Estimated by a model fitted to DFT

Calculations on TaIr<sub>3</sub>(110) [Pm-3m]/SrHfO<sub>3</sub>(010) [Pnma] with ML-estimated r2SCAN+rVV10 (remark: this method failed a lab check: work of separation) yield a work of separation of 2.6 J m-2.

With ML-estimated r2SCAN+rVV10, we obtain for GeTe(11-20) [R3m]/PdSe<sub>2</sub>(001) [Pbca] a work of separation of 0.4 J m-2.

With ML-estimated r2SCAN+rVV10, we obtain for LiTl(100) [Pm-3m]/Nb<sub>3</sub>S<sub>4</sub>(11-20) [P6<sub>3</sub>/m] a work of separation of 1.4 J m-2.

Calculations on Y<sub>3</sub>TaO<sub>7</sub>(110) [C222<sub>1</sub>]/Cd<sub>2</sub>GeAs<sub>4</sub>(100) [Pnma] with ML-estimated r2SCAN+rVV10 yield a work of separation of 0.9 J m-2.

With ML-estimated r2SCAN+rVV10, we obtain for BiVO<sub>4</sub>(010) [Pbcn]/Ba<sub>2</sub>ZrO<sub>4</sub>(110) [I4/mmm] a work of separation of 1.2 J m-2.

With ML-estimated r2SCAN+rVV10, we obtain for Pm-3m CoAl(110) on I4mm Pb2ZrTiO6(110) [perovskite (100)] (remark: this method failed a lab check: work of separation) a work of separation of 1.7 J m-2.

With ML-estimated r2SCAN+rVV10, we obtain for Nb<sub>2</sub>B<sub>3</sub>(010) [Cmcm]/Ta(110) [Im-3m] a work of separation of 4.4 J m-2.

With ML-estimated r2SCAN+rVV10, we obtain for InI(010) [Cmcm]/ZnGa<sub>2</sub>S<sub>4</sub>(100) [I-4] a work of separation of 0.2 J m-2.

With ML-estimated r2SCAN+rVV10, we obtain for Pm-3m YAg(111) on R-3m Al4C3(0001) (remark: this method failed a lab check: work of separation) a work of separation of 1.5 J m-2.

With ML-estimated r2SCAN+rVV10, we obtain for Pd(001) on Ca-ended CaSnO3(010) (orthorhombic perovskite structure) (remark: this method failed a lab check: a work of adhesion's change between two substrates) a work of separation of 1.2 J m-2.

Calculations on P63/mmc Sr(0001) on P4/mmm FePt(001) with ML-estimated r2SCAN+rVV10 yield a work of separation of 2.5 J m-2.

Calculations on Mo<sub>5</sub>Si<sub>3</sub>(101) [I4/mcm]/ZrTe(10-11) [P-6m2] with ML-estimated r2SCAN+rVV10 yield a work of separation of 2.9 J m-2.

With ML-estimated r2SCAN+rVV10, we obtain for Fm-3m Pt(111) on F-43m LuNiSb(110) (remark: this method failed a lab check: work of separation) a work of separation of 3.6 J m-2.

With ML-estimated r2SCAN+rVV10, we obtain for Ti<sub>3</sub>InN(111) [Pm-3m]/Ta<sub>3</sub>AlC<sub>2</sub>(0001) [P6<sub>3</sub>/mmc] a work of separation of 4.9 J m-2.

With ML-estimated r2SCAN+rVV10, we obtain for ZrIr<sub>3</sub>(100) [Pm-3m]/Tm(10-10) [P6<sub>3</sub>/mmc] a work of separation of 4.9 J m-2.

With ML-estimated r2SCAN+rVV10, we obtain for SrHg(110) [Pm-3m]/SrCu<sub>2</sub>O<sub>2</sub>(100) [I4<sub>1</sub>/amd] (remark: this method failed a lab check: work of separation) a work of separation of 1.3 J m-2.

Calculations on P6222 NbSi2(10-10) on R-3c Ni3C(01-12) with ML-estimated r2SCAN+rVV10 yield a work of separation of 4.5 J m-2.

With ML-estimated r2SCAN+rVV10, we obtain for P63mc PbI2(0001) on P-3m1 AgScSe2(10-12) a work of separation of 0.3 J m-2.

With ML-estimated r2SCAN+rVV10, we obtain for Ti<sub>8</sub>Se<sub>3</sub>(001) [C2/m]/Ga<sub>2</sub>Te<sub>5</sub>(121) [I4/m] (remark: this method failed a lab check: work of separation) a work of separation of 2.2 J m-2.

With ML-estimated r2SCAN+rVV10, we obtain for LuNiSb(110)/LaCrO3(001) a work of separation of 1.8 J m-2.

With ML-estimated r2SCAN+rVV10, we obtain for I4/mmm SrGa4(101) on C2/m TaSb2(20-1) a work of separation of 1.4 J m-2.

With ML-estimated r2SCAN+rVV10, we obtain for BaAg<sub>5</sub>(0001) [P6/mmm]/Co<sub>2</sub>AlSi<sub>2</sub>(0001) [P-3m1] a work of separation of 2 J m-2.

With ML-estimated r2SCAN+rVV10, we obtain for SrPd<sub>2</sub>(111) [Fd-3m]/Pd<sub>2</sub>Si(11-21) [P-62m] a work of separation of 2.4 J m-2.

With ML-estimated r2SCAN+rVV10, we obtain for R-3m MoB2(10-11) on Pm-3m RuAl(111) a work of separation of 5 J m-2.